Estimates, from a fitted model

Columns: ML-estimated bulk modulus B [GPa]; ML-estimated mean atomic volume [Å^3]
Cr₀.₃₁Te₀.₆₉ = 38.6, 25
Ce₃HoC = 43.0, 28
Lu₂Ir₂S₇ = 105, 18.6
Ba2NiO2Zn1.6Mn0.4Se2 = 67, 19.2
YAl0.1Ga1.9 [P6/mmm] = 75, 21
SiGeO4 = 45.4, 12.8
Cu2Sn2Ir = 127, 16.9
NbZn₂Sb₄F₂₉ = 20.3, 14.2
Na₃H₅Pd = 22.3, 12.6
AlTe = 27.9, 29
AsLuO₃ = 91, 14.5
Mn₂.₄₃Fe₀.₄₇Sr₀.₁₂Al₁.₅₈₄Ga₀.₃₉₆Si₃O₁₂ = 176, 10.0
Ca₀.₅₁Zn₀.₅Sn₁.₀₁Fe₀.₀₁C₀.₉₈O₅ = 109, 11.9
LaAl₀.₀₈Fe₄.₉₂ = 95, 15.6
V(OsO4)2 = 122, 13.0
SrScH₃ = 55, 13.7
CGaV₂ = 191, 12.0
IF = 11.7, 25
MnAuGa = 90, 16.4
AgO₃ = 31.6, 13.1